## ZnCo6Cu5SnW7 (space group P4/mmm)
ML-r²SCAN results
cohesive energy per atom with spin-orbit coupling (SOC): 5.13 eV atom⁻¹

## Os₂NbAg (space group P4/mmm, tetragonal)
ML-r²SCAN results
cohesive energy per atom with spin-orbit coupling (SOC): 5.96 eV atom⁻¹

## Ca₃CdSbAs₃Br₄O₈ (space group P1̄, triclinic)
ML-r²SCAN results
cohesive energy per atom with spin-orbit coupling (SOC): 4.19 eV atom⁻¹

## RbCd₄As₂P (space group R3̄m, rhombohedral)
ML-r2SCAN+rVV10 results
cohesive energy per atom with spin-orbit coupling (SOC): 2.25 eV atom⁻¹

## Mg4PdCu5 (space group C2/m)
ML-r²SCAN results
cohesive energy per atom with spin-orbit coupling (SOC): 3.21 eV atom⁻¹

## Ca₂AgGa (space group Amm2, orthorhombic)
ML-r²SCAN results
cohesive energy per atom with spin-orbit coupling (SOC): 2.87 eV atom⁻¹

## GeIn₅Te₂ (space group Immm, orthorhombic)
ML-r²SCAN results
cohesive energy per atom with spin-orbit coupling (SOC): 2.55 eV atom⁻¹

## Pd₆AgNi₅ (space group Cmmm, orthorhombic)
ML-r²SCAN results
cohesive energy per atom with spin-orbit coupling (SOC): 4.20 eV atom⁻¹

## Fe₂Ir₂Cu₃ (space group C2/m, monoclinic)
ML-r²SCAN results
cohesive energy per atom with spin-orbit coupling (SOC): 4.80 eV atom⁻¹

## Zr6GaTeSe6 (space group Pma2)
ML-r2SCAN+rVV10 results
cohesive energy per atom with spin-orbit coupling (SOC): 5.38 eV atom⁻¹

## Nb₁₅O₃₇ (space group C2/m, monoclinic)
ML-r²SCAN results
cohesive energy per atom with spin-orbit coupling (SOC): 6.78 eV atom⁻¹

## LiGaSnF₆ (space group P312, trigonal)
ML-r²SCAN results
cohesive energy per atom with spin-orbit coupling (SOC): 4.17 eV atom⁻¹

## TiIr₄Ca₃ (space group I4/mmm, tetragonal)
ML-r²SCAN results
cohesive energy per atom with spin-orbit coupling (SOC): 5.01 eV atom⁻¹

## TiZn₂ (space group Fmmm, orthorhombic)
ML-r²SCAN results
cohesive energy per atom with spin-orbit coupling (SOC): 2.79 eV atom⁻¹

## Ba₂MgPd₄As₃ (space group P4̄m2, tetragonal)
ML-r²SCAN results
cohesive energy per atom with spin-orbit coupling (SOC): 3.94 eV atom⁻¹

## CaIrBO (space group Fmm2, orthorhombic)
ML-r²SCAN results
cohesive energy per atom with spin-orbit coupling (SOC): 6.21 eV atom⁻¹

## ErPt₄Al₃ (space group R3̄m, rhombohedral)
ML-r²SCAN results
cohesive energy per atom with spin-orbit coupling (SOC): 5.59 eV atom⁻¹

## Sc₂NiSi (space group P2₁/m, monoclinic)
ML-r²SCAN results
cohesive energy per atom with spin-orbit coupling (SOC): 5.01 eV atom⁻¹

## Zr₂CS (space group R3m, rhombohedral)
ML-r²SCAN results
cohesive energy per atom with spin-orbit coupling (SOC): 6.94 eV atom⁻¹

## Tm₄AsPTe₂ (space group Pmm2, orthorhombic)
ML-r2SCAN+rVV10 results
cohesive energy per atom with spin-orbit coupling (SOC): 5.24 eV atom⁻¹

## Ca3Au4Al2Ga2 (space group P-3m1)
ML-r²SCAN results
cohesive energy per atom with spin-orbit coupling (SOC): 3.71 eV atom⁻¹

## K₆SrF₈ (space group R3̄, rhombohedral)
ML-r²SCAN results
cohesive energy per atom with spin-orbit coupling (SOC): 4.11 eV atom⁻¹

## Mg2Zr2Pd3 (space group R3m)
ML-r²SCAN results
cohesive energy per atom with spin-orbit coupling (SOC): 4.47 eV atom⁻¹

## LiAg₂Sn₄Bi₈ (space group P3̄m1, trigonal)
ML-r2SCAN+rVV10 results
cohesive energy per atom with spin-orbit coupling (SOC): 2.45 eV atom⁻¹

## Th3Mg8Zn3Sn2 (space group Cmmm)
ML-r²SCAN results
cohesive energy per atom with spin-orbit coupling (SOC): 2.75 eV atom⁻¹

## AgNi₂Cu (space group Fm3̄m, cubic)
ML-r²SCAN results
cohesive energy per atom with spin-orbit coupling (SOC): 3.78 eV atom⁻¹

## Ca2Pd4Ag3 (space group C2/m)
ML-r²SCAN results
cohesive energy per atom with spin-orbit coupling (SOC): 3.65 eV atom⁻¹

## SrPd₃Sn₂ (space group P6/mmm, hexagonal)
ML-r²SCAN results
cohesive energy per atom with spin-orbit coupling (SOC): 4.05 eV atom⁻¹

## Zn3In2Hf2 (space group Cmmm)
ML-r²SCAN results
cohesive energy per atom with spin-orbit coupling (SOC): 3.16 eV atom⁻¹

## Zn₂MoCo (space group P4/mmm, tetragonal)
ML-r²SCAN results
cohesive energy per atom with spin-orbit coupling (SOC): 3.30 eV atom⁻¹

## MnPtZn (space group P-62m)
ML-r²SCAN results
cohesive energy per atom with spin-orbit coupling (SOC): 3.81 eV atom⁻¹

## KAg₂IrCl₈ (space group P1̄, triclinic)
ML-r2SCAN+rVV10 results
cohesive energy per atom with spin-orbit coupling (SOC): 2.96 eV atom⁻¹